Crystal, Theory, Remark, Formation energy [eV/atom]
amorphous Y83Ta13Si4 oxide, ML-DFT-r2SCAN, a learned potential made the glass, -3.47
"a-Si-Ti-O-N (cation ratio Si:Ti = 73:27, N/(N+O) = 0.4)", ML-DFT-r2SCAN, a learned potential made the glass, -2.12
"a-Si-La-O-N (cation ratio Si:La = 92:8, N/(N+O) = 0.17)", ML-DFT-r2SCAN, a learned potential made the glass, -2.60
"a-La–Ga–As–Te (34 at.% La, 4 at.% Ga, 28 at.% As and 34 at.% Te)", ML-r2SCAN+D3, a learned potential made the glass, -1.07
"a-Ga–Si–Te–Se (16 at.% Ga, 25 at.% Si, 22 at.% Te and 37 at.% Se)", ML-r2SCAN+D3, a learned potential made the glass, -0.28
amorphous Sb53Al43Ta4 oxide, ML-DFT-r2SCAN, a learned potential made the glass, -2.35
"a-Sb–Se–S (24 at.% Sb, 23 at.% Se and 53 at.% S)", ML-r2SCAN+D3, a learned potential made the glass, -0.05
"amorphous silicon tantalum aluminum oxide (Ta/(Si+Ta+Al) = 0.08, Al/(Si+Ta+Al) = 0.07)", ML-DFT-r2SCAN, a learned potential made the glass, -2.93
"a-Ga–Ge–Te (41 at.% Ga, 33 at.% Ge and 26 at.% Te)", ML-r2SCAN+D3, a learned potential made the glass, -0.17
amorphous Ge25Si7Se56Te12, ML-r2SCAN+D3, a learned potential made the glass, -0.18
"a-Mg-Si-O-N (cation ratio Mg:Si = 65:35, N/(N+O) = 0.27)", ML-DFT-r2SCAN, a learned potential made the glass, -2.37
"a-Ge–Si–Se–S (5 at.% Ge, 15 at.% Si, 71 at.% Se and 9 at.% S)", ML-r2SCAN+D3, a learned potential made the glass, -0.19
a-AlLaSiOx (Al:La:Si = 63:22:15), ML-DFT-r2SCAN, a learned potential made the glass, -3.26
"a-Ge–Sb–Te–Se (20 at.% Ge, 7 at.% Sb, 29 at.% Te and 44 at.% Se)", ML-r2SCAN+D3, a learned potential made the glass, -0.08
amorphous Si61Mg20Ta19 oxynitride with 23% N, ML-DFT-r2SCAN, a learned potential made the glass, -2.43
"a-Sb–Te–Se (31 at.% Sb, 25 at.% Te and 44 at.% Se)", ML-r2SCAN+D3, a learned potential made the glass, -0.08
a-AlGeOx (Al:Ge = 66:34), ML-DFT-r2SCAN, a learned potential made the glass, -2.74
a-SiScOx (Si:Sc = 70:30), ML-DFT-r2SCAN, a learned potential made the glass, -3.11
a-ScSiSrOx (Sc:Si:Sr = 70:21:9), ML-DFT-r2SCAN, a learned potential made the glass, -3.45
"a-Ga–Si–Sb–Se (19 at.% Ga, 14 at.% Si, 37 at.% Sb and 30 at.% Se)", ML-r2SCAN+D3, a learned potential made the glass, -0.17
"amorphous silicon aluminum lanthanum oxide (Al/(Si+Al+La) = 0.1, La/(Si+Al+La) = 0.08)", ML-DFT-r2SCAN, a learned potential made the glass, -3.00
"a-Si-Ta-Ti-O-N (cation ratio Si:Ta:Ti = 68:27:5, N/(N+O) = 0.09)", ML-DFT-r2SCAN, a learned potential made the glass, -2.72
"a-Ge–Si–Sb–Te–Se (14 at.% Ge, 17 at.% Si, 11 at.% Sb, 46 at.% Te and 12 at.% Se)", ML-r2SCAN+D3, a learned potential made the glass, -0.02
amorphous Si23Ge10Te43Se24, ML-r2SCAN+D3, a learned potential made the glass, -0.10
"a-Si–As–Sb–Se–S (5 at.% Si, 9 at.% As, 9 at.% Sb, 15 at.% Se and 62 at.% S)", ML-r2SCAN+D3, a learned potential made the glass, -0.09
amorphous Si58Ti34La8 oxide, ML-DFT-r2SCAN, a learned potential made the glass, -3.02
"a-Al-Si-O-N (cation ratio Al:Si = 51:49, N/(N+O) = 0.12)", ML-DFT-r2SCAN, a learned potential made the glass, -2.74
"a-Ge–Se–S (24 at.% Ge, 65 at.% Se and 11 at.% S)", ML-r2SCAN+D3, a learned potential made the glass, -0.13
amorphous Si47Al25Mg15Ti13 oxide, ML-DFT-r2SCAN, a learned potential made the glass, -3.00
a-SiAlTaOx (Si:Al:Ta = 46:40:14), ML-DFT-r2SCAN, a learned potential made the glass, -2.98
"a-As–Sb–Te–Se (23 at.% As, 11 at.% Sb, 51 at.% Te and 15 at.% Se)", ML-r2SCAN+D3, a learned potential made the glass, 0.05
"a-Ge–Te–S (15 at.% Ge, 6 at.% Te and 79 at.% S)", ML-r2SCAN+D3, a learned potential made the glass, -0.06